All values below are estimates from a machine-learned model of what the named method would give, not calculations or measurements. Some random noise has been added.

The predicted binding energy Eb for neutral defects (energy cost of separating the pair) for the Al_i–S_i pair in aluminum nitride, using estimated hybrid DFT (HSE06), is about 3.88 eV.
At the estimated r²SCAN+rVV10 level, the relaxed separation energy per unit area for Au(111) in contact with SrF2(111) (fluorite type) across an interface containing 10.9 atoms of hydrogen per square nanometre (remark: this method failed a lab check: a work of adhesion's change between two substrates) is 0.3 J/m².
Checked the estimated hybrid DFT (HSE06) complex binding energy (neutral pair from neutral constituents, > 0 is attractive) for the H_O–As_Ce center in fluorite cerium(IV) oxide and got 2.21 eV.
Going by estimated hybrid DFT (HSE06), the pairing energy for neutral pair from neutral constituents (isolated defects minus complex) for a Ru interstitial defect complexed with Pt on a lattice site (Ru_i–Pt_Ge) in Ge should be about 1.49 eV.
Here the relaxed work of adhesion for Y(0001) in contact with MgO(001) (rock salt type) across an interface containing 1.31 ML of oxygen (remark: this method failed a lab check: a work of adhesion's change between two substrates) is given by estimated r²SCAN+rVV10 as 0.7 J/m².
The estimated hybrid DFT (HSE06) binding energy (positive if they attract) (between neutral defects) for Hᵢ-Liᵢ in InGaZnO₄ (P2/m, compositionally ordered alloy) is about 0.9 eV.
In the case of TiN(110) (rock salt type) coated with K(110), with chlorine at an areal density of 10.6 nm^-2 at the boundary (remark: not checked against measurements), the work of separation after relaxation from estimated DFT (r2SCAN) is 0.4 J/m².
Our estimated hybrid DFT (HSE06) estimate of the pair binding energy (positive if bound) for neutral defects for a Be–As defect pair (BeTi–AsO) in anatase TiO₂ (I4₁/amd) is 3.0 eV.
